Note: every value here is a machine-learned estimate of the named method's result; none was calculated or measured. Some random noise has been added.

The surrogate HSE functional places the sequential binding energy (energy with which the preformed neutral cluster holds one further neutral interstitial) for Ti at an interstitial site attached to the Ga2V cluster in diamond-cubic germanium (Fd$\bar{3}$m, no. 227) at about 2.32 eV.
At the surrogate HSE level, the binding energy (positive if they attract) (between neutral defects) for an aluminum atom occupying a germanium lattice site paired with a hydrogen atom occupying a germanium lattice site (Al_Ge–H_Ge) in zinc-blende SiGe (F-43m, ordered alloy) is 0.9 eV.
System: molybdenum on a lattice site adjacent to palladium on a lattice site in diamond cubic Si (#227); functional: surrogate HSE; binding energy (positive if they attract) (between neutral defects): about 0.6 eV.
Surrogate HSE puts the pairing energy for neutral pair from neutral constituents (isolated defects minus complex) for a defect pair of a bismuth atom occupying a germanium lattice site and a tantalum atom occupying a germanium lattice site in zinc-blende Si0.5Ge0.5 (ordered alloy) at 0.45 eV.
Applied to the defect in diamond cubic silicon (Fd-3m) made by adding a single Ag interstitial to a single B3V defect (remark: all defects neutral), surrogate HSE gives the stepwise interstitial binding energy as 4.09 eV.
With exchange and correlation described by surrogate HSE, the interstitial-to-cluster binding energy for the Pt_i defect held at a complex of one vacancy and one N on adjoining lattice sites in diamond cubic Si (#227) (remark: all defects neutral) is about 4.31 eV.
Density functional theory with surrogate HSE puts the binding energy of the complex (positive = bound) for neutral defects for substitutional Au next to substitutional N (Au_Si–N_Si) in Si-I at about 1.8 eV.
